Calculated results with some random noise added

Compound & Space group & Case & Method & Migration barrier (in all three dimensions) [eV] \\
\hline
niobium metal & Im$\bar{3}$m & diffusion of the Co$_\text{Nb}$-V$_\text{Nb}$ complex, bcc & approximate r²SCAN & 1.74 \\